Estimated by a model fitted to DFT

formula	case	functional	equilibrium binding energy at the conduction band's bottom [eV]
monoclinic HfO2	C on Hf's site next to Ta on Hf's site	estimated HSE06	0.51